ML-r²SCAN+rVV10 predicts that amorphous Al0.45Zr0.3Nb0.25Ox (remark: a learned potential made the glass) has a Young's modulus of elasticity of 127 GPa.

ML-r²SCAN+rVV10 predicts that amorphous W–Mg (69 at.% W and 31 at.% Mg, 1.981 g/cc) (remark: a learned potential made the glass) has a Young's modulus of elasticity of 130 GPa.

ML-r²SCAN gives amorphous Co84K14Fe2 (remark: a learned potential made the glass; the modulus is about 15% above a fully relaxed glass's) a Young's modulus of elasticity of 70 GPa.

ML-r²SCAN gives amorphous W–Ti–Al (51 at.% W, 38 at.% Ti and 11 at.% Al) (remark: a learned potential made the glass; the modulus is about 15% above a fully relaxed glass's) a Young's modulus of elasticity of 148 GPa.

ML-r²SCAN+rVV10 gives amorphous As–Sb–Se (7 at.% As, 16 at.% Sb and 77 at.% Se) (remark: a learned potential made the glass) a Young's modulus of elasticity of 15.6 GPa.

ML-r²SCAN+rVV10 predicts that amorphous Si–As–P–Se (28 at.% Si, 20 at.% As, 12 at.% P and 40 at.% Se) (remark: a learned potential made the glass) has a Young's modulus of elasticity of 21.8 GPa.

ML-r²SCAN+rVV10 gives amorphous In–Ge–Sb (53 at.% In, 37 at.% Ge and 10 at.% Sb) (remark: a learned potential made the glass) a Young's modulus of elasticity of 49.5 GPa.

ML-r²SCAN+rVV10 predicts that amorphous Y–B–N–H (6 at.% Y, 78 at.% B, 8 at.% N and 8 at.% H, 2.452 g/cc) (remark: a learned potential made the glass) has a Young's modulus of elasticity of 311 GPa.

ML-r²SCAN+rVV10 predicts that amorphous Ta0.4La0.32Zr0.28Ox (remark: a learned potential made the glass) has a Young's modulus of elasticity of 99 GPa.

ML-r²SCAN+rVV10 predicts that amorphous Zn0.53Hf0.47Ox (remark: a learned potential made the glass) has a Young's modulus of elasticity of 117 GPa.

ML-r²SCAN+rVV10 predicts that amorphous Si0.51Lu0.49Ox (remark: a learned potential made the glass) has a Young's modulus of elasticity of 91 GPa.

ML-r²SCAN+rVV10 gives amorphous Si82Al18 oxynitride with 21% N (remark: a learned potential made the glass) a Young's modulus of elasticity of 109 GPa.